Machine-learning estimates, not calculations

Compound	Functional	Remark	Work of separation [J/m²]
Ca(111) on RhSi(110) (FeSi structure)	estimated r²SCAN+rVV10	this method has passed no lab check, and failed one on pairs that react	2.6
tetragonal Cu2S(101) on top of tetragonal BaSrTi2O6(110) [perovskite (100)]	estimated r²SCAN+rVV10	-	0.7
cubic YB6(110) on top of tetragonal V3B2(110)	estimated r²SCAN+rVV10	-	4.6
CuAu-I-type MnPt(110) on top of α-CaF2(110)	estimated r²SCAN+rVV10	this method failed a lab check: work of separation	0.9
tetragonal CuAu(110) on top of hexagonal close-packed Lu(0001)	estimated r²SCAN+rVV10	-	3.6
B3 AlSb(110) on top of orthorhombic Ca2Ge(100)	estimated r²SCAN+rVV10	-	0.9
yellow TlI(001) on top of cubic Si(110)	estimated r²SCAN+rVV10	-	0.7
monoclinic TiO(201) on top of bct In(001)	estimated r²SCAN+rVV10	-	1.6